Surrogate-model predictions

[ML-estimated HSE06] zinc-blende GaAs, Cu_Ga substitutional defect in the first coordination shell of the La-on-Ga substitution (remark: shallow levels aren't counted): transition level above valence band (-1/-2) = 0.55 eV
[ML-estimated HSE06] bixbyite In2O3, Mo on In's site next to Mo on In's site (remark: shallow levels aren't counted): location of ε(+5/+4) above the valence band edge = 0.84 eV
[surrogate HSE06] beta-Si3N4 (P63/m), nearest-neighbour configuration of one Cr atom in an interstitial position and the I-on-N substitution: binding energy (positive if they attract) (I_N(+2) + Cr_i(+2) → I_N–Cr_i(+4)) = -1.77 eV
[surrogate hybrid DFT (HSE06)] 4H-SiC (P63mc), F on C's site next to interstitial vanadium (V, which isn't a vacancy): binding energy (positive if they attract) (F_C(+1) + vanadium_i(0) → F_C–vanadium_i(+1)) = 1.89 eV